# Output of a DFT surrogate for known or invented materials (not simulated directly)

| Crystal | Method | Remark | n-type barrier height [eV] |
|---|---|---|---|
| Ir (111) on a BaAl2O4 (0001) substrate | ML-r2SCAN+rVV10 with HSE06 band edges | this method failed a lab check | 2.52 |
| P42/mnm RuO2(101) on P-4m2 Ga2AsP(001) [zincblende (100)] | ML-r2SCAN+rVV10 with HSE06 band edges | this method failed a lab check | 1.36 |